Estimates, from a fitted model

Each compound, then its ML-estimated rigidity [gigapascals]
Cr0.24Pt0.76Te2 is 29.3
YNi4Sn8 is 49.2
Y3FeWO9 is 72
Zr3Ge0.83Si0.17C2 is 115
P21/c FeLi24C2S2F6O14 is 30.7
LiHo2Si3 is 58
BaBeO5Y2 is 74
MnCuF6 is 26.9
BaZr(PO4)2 is 39.3
CsZnF3 (cesium zinc trifluoride) is 23.0
Ge0.79Si0.21S2 is 15.9
Nd0.23Mg0.77 is 25.3
SiGe2Mo5 is 114
Lu2Hf2O7 is 97
Sb2Cd is 15.9
RuNbGe2O8 is 76
NbN0.1928C0.7712 is 189
GeB2Mo5 is 139
Sr0.99Ca0.01IrO3 is 54
AlBa2BrO3 is 30.4
NbCr0.95Ga0.05O4 is 96
SrMg2Fe(SbO4)3 is 78
Te2IrS is 42.7
GeNi2 is 49.1
Cs2PbCl4 is 6.9
Al0.17In0.83CuS2 is 27.3
Na2Sc2Zn3O7 is 55
Y5Si2.2Ge0.8 is 54
Ta3Cu4Ge4 is 73
Fe1.09V0.91O3 is 61
Ce0.4Pr0.6B5.87 is 123
Mn0.98Pt0.02 is 73